ML-HSE06 with spin–orbit coupling predicts that In0.3125Al0.6875Sb/Hg0.0625Cd0.9375Se on InAs(001) has a predicted second layer's gap of 1.22 eV.
ML-HSE06 with spin–orbit coupling gives the CdS0.25Se0.4375Te0.3125/Ga0.5Al0.5Sb interface, pseudomorphic on AlAs0.25Sb0.75(110) a predicted second layer's gap of 1.06 eV.
ML-HSE06 with spin–orbit coupling gives Al0.8125Ga0.1875As/Si0.71875Ge0.28125 on GaAs0.375P0.625(001) a predicted second layer's gap of 1.12 eV.
ML-HSE06 with spin–orbit coupling predicts that the Ga0.75In0.25N/Ga0.8125Al0.1875N interface, pseudomorphic on ZnO(0001) has a predicted second layer's gap of 3.37 eV.
ML-HSE06 with spin–orbit coupling gives the Zn0.25Cd0.5Mg0.25Se/CdSe0.3125S0.6875 interface, pseudomorphic on Cd0.9375Mg0.0625S(110) a predicted second layer's gap of 1.80 eV.
ML-HSE06 with spin–orbit coupling predicts that the GaAs/In0.4375Al0.5625As0.75Sb0.25 interface, pseudomorphic on GaSb(001) has a predicted second layer's gap of 0.99 eV.
ML-HSE06 with spin–orbit coupling gives the Ge0.96875Si0.03125/Ga0.5625In0.4375P interface, pseudomorphic on Si0.75Ge0.25(110) a predicted second layer's gap of 1.62 eV.
ML-HSE06 with spin–orbit coupling gives the Ga0.9375Al0.0625Sb/Ga0.75Al0.25Sb interface, pseudomorphic on Al0.5625Ga0.4375Sb(001) a predicted second layer's gap of 0.84 eV.
ML-HSE06 with spin–orbit coupling gives the Ge/Zn0.6875Mg0.3125S0.5Te0.5 interface, pseudomorphic on GaAs(110) a predicted second layer's gap of 2.21 eV.
ML-HSE06 with spin–orbit coupling predicts that Cd0.125Mg0.875Se/In0.6875Ga0.3125As on ZnSe(001) has a predicted second layer's gap of 0.529 eV.
ML-HSE06 with spin–orbit coupling gives the MgS0.6875Se0.1875Te0.125/Mg0.8125Zn0.1875Se interface, pseudomorphic on In0.4375Ga0.5625P(001) a predicted second layer's gap of 3.05 eV.
ML-HSE06 with spin–orbit coupling gives the In0.875Al0.125As0.8125P0.1875/GaSb0.75As0.25 interface, pseudomorphic on Si0.75Ge0.25(001) a predicted second layer's gap of 0.474 eV.
ML-HSE06 with spin–orbit coupling predicts that the Ga0.125In0.875Sb/Al0.375In0.625Sb interface, pseudomorphic on Cd0.3125Mg0.6875S0.1875Te0.8125(001) has a predicted second layer's gap of 0.80 eV.
ML-HSE06 with spin–orbit coupling gives the Al0.6875Ga0.3125As0.3125Sb0.6875/In0.375Al0.625As0.25Sb0.75 interface, pseudomorphic on GaSb(001) a predicted second layer's gap of 1.18 eV.
ML-HSE06 with spin–orbit coupling predicts that the GaSb/In0.625Al0.1875Ga0.1875As0.5Sb0.5 interface, pseudomorphic on InAs(110) has a predicted second layer's gap of 0.535 eV.
ML-HSE06 with spin–orbit coupling predicts that the AlSb/AlAs interface, pseudomorphic on Hg0.4375Mg0.5625Se(110) has a predicted second layer's gap of 1.35 eV.
ML-HSE06 with spin–orbit coupling predicts that the Ga0.625Al0.375Sb/Cd0.875Mg0.125S0.4375Se0.5625 interface, pseudomorphic on In0.5Al0.5As0.5P0.5(001) has a predicted second layer's gap of 1.78 eV.
ML-HSE06 with spin–orbit coupling predicts that the ZnTe/Ga0.75In0.25Sb interface, pseudomorphic on GaSb(001) has a predicted second layer's gap of 0.412 eV.
ML-HSE06 with spin–orbit coupling gives the Mg0.0625Zn0.9375Se/Ga0.0625Al0.9375As interface, pseudomorphic on AlP(110) a predicted second layer's gap of 1.43 eV.
ML-HSE06 with spin–orbit coupling predicts that the In0.75Ga0.25As0.8125Sb0.1875/AlAs interface, pseudomorphic on GaAs(110) has a predicted second layer's gap of 1.97 eV.
ML-HSE06 with spin–orbit coupling predicts that the Si0.28125Ge0.59375Sn0.125/Sn0.09375Si0.90625 interface, pseudomorphic on GaAs(110) has a predicted second layer's gap of 0.82 eV.
ML-HSE06 with spin–orbit coupling gives the Ge/Al0.625In0.375As interface, pseudomorphic on Si(001) a predicted second layer's gap of 1.16 eV.
ML-HSE06 with spin–orbit coupling gives In0.875Ga0.125As/ZnS0.6875Se0.25Te0.0625 on GaAs(110) a predicted second layer's gap of 2.32 eV.
ML-HSE06 with spin–orbit coupling gives the MgS/Al0.3125In0.6875P interface, pseudomorphic on InP(001) a predicted second layer's gap of 1.90 eV.